crystal; symmetry; method; largest principal plasma frequency [eV]
SnV₃Ti₄S₁₂; Pmm2, #25; ML-DFT (r2SCAN); 1.19
CaSc5Bi6; C2/m; ML-r2SCAN+rVV10; 2.98
Na2Au3InBi4; P-4m2; ML-r2SCAN+rVV10; 4.32
ZnFeSc₂N; P4/mmm, #123; ML-DFT (r2SCAN); 3.33